| Compound | Theory | Remark | Result |
|---|---|---|---|
| a-Ga7Ge23Se46Te24 | ML-r2SCAN+rVV10 | a learned potential made the glass | mass per unit volume 4.71 g/cm³ |
| amorphous Al69Si31 oxynitride with 17% N | ML-DFT (r2SCAN) | a learned potential made the glass | formation energy per atom -2.69 eV per atom |